Estimates, from a fitted model

Columns: ML-estimated c lattice parameter [nm]; ML-estimated melting point [kelvin]
TmNbGe (P4/nmm): 0.92, 2205
In8FeCe2 (P4/mmm): 1.17, 1221
TiC2S2O6F6 (R-3): 1.64, 363
Mg2CdZn2Te5 (I-4m2): 2.31, 1253
Ta0.6Ti0.4S2 (R3m): 1.65, 1532
Sr2InRuO6 (P-3m1): 1.05, 1900
AlH12C3N (R3m): 1.11, 319
Fe3Eu5 (I4/mcm): 0.81, 850